Estimates, from a fitted model

# ML-estimated transverse velocity [km/s]; ML-estimated melting temperature [kelvins]; ML-estimated bulk modulus [GPa]
Ni4Sb4.5Sn7.5: 2.25, 901, 83
Sn$_{0.97}$In$_{0.03}$: 1.58, 494, 49.0
Cr$_{4}$Sn$_{8}$Y: 2.35, 1122, 75
Ag$_{2}$As$_{11}$Ca$_{2}$Ga$_{3}$Sr$_{9}$: 2.52, 1569, 47.9
Al$_{2}$ZnZr$_{2}$: 3.67, 1665, 113
YbMn2PAs (P-3m1): 2.70, 1551, 66
BaCu$_{1.3}$In$_{0.7}$P$_{2}$: 2.61, 1349, 61
Ir$_{0.2}$Fe$_{0.8}$: 2.68, 1684, 173
ClTlO: 1.49, 894, 41.9
Ag$_{2}$Se$_{0.94}$S$_{0.06}$: 1.20, 1078, 63